Estimates for ideal, clean interfaces

Fm-3m KF(100) on F-43m AlSb(100) by ML-r2SCAN+rVV10 => work per unit area to separate the interface into two free surfaces 0.5 J m⁻²
Ti<sub>8</sub>Se<sub>3</sub> (001) on a Pd (110) substrate by ML-r2SCAN+rVV10 => work per unit area to separate the interface into two free surfaces 4.2 J m⁻²
tetragonal GeO<sub>2</sub> (100) on a BaHCl (001) substrate by ML-r2SCAN+rVV10 => work per unit area to separate the interface into two free surfaces 0.6 J m⁻²
CrB (111) on a hexagonal Co (10-10) substrate by ML-r2SCAN+rVV10 => work per unit area to separate the interface into two free surfaces 4.4 J m⁻²
ScB<sub>2</sub> (10-11) on a Hf<sub>2</sub>Si (211) substrate by ML-r2SCAN+rVV10 => work per unit area to separate the interface into two free surfaces 3.5 J m⁻²
Pm-3m SmRh(110) on Pnma SrCO3(101) by ML-r2SCAN+rVV10 (remark: this method failed a lab check: work of separation) => work per unit area to separate the interface into two free surfaces 1.1 J m⁻²
P63/mmc V2GaC(0001) on P42/mnm Ti2N(110) by ML-r2SCAN+rVV10 => work per unit area to separate the interface into two free surfaces 3.9 J m⁻²
TiAl (001) on a δ-NbN (100) substrate by ML-r2SCAN+rVV10 => work per unit area to separate the interface into two free surfaces 3.8 J m⁻²
VN (100) on a CuAl (001) substrate by ML-r2SCAN+rVV10 => work per unit area to separate the interface into two free surfaces 2.2 J m⁻²
Pnma SrSnO3(001) on R-3m RbLuO2(0001) by ML-r2SCAN+rVV10 => work per unit area to separate the interface into two free surfaces 0.6 J m⁻²
Bi<sub>2</sub>O<sub>2</sub>Se (112) on a Cs<sub>2</sub>S (100) substrate by ML-r2SCAN+rVV10 => work per unit area to separate the interface into two free surfaces 0.6 J m⁻²
YGe<sub>3</sub> (010) on an InN (10-10) substrate by ML-r2SCAN+rVV10 (remark: this method failed a lab check: work of separation) => work per unit area to separate the interface into two free surfaces 2.3 J m⁻²